Machine-learning estimates, not calculations

| formula | functional | W_sep [J/m2] |
|---|---|---|
| P-6m2 TaN(10-10) on Im-3m V(100) | ML-estimated r2SCAN+rVV10 | 4.72 |
| R-3c AlF3(0001) on R-3m KPrTe2(0001) | ML-estimated r2SCAN+rVV10 | 0.55 |
| TaSi2(0001) deposited on NbAs2(001) | ML-estimated r2SCAN+rVV10 | 3.37 |
| PrPt2(110) deposited on YIr2(110) | ML-estimated r2SCAN+rVV10 | 4.53 |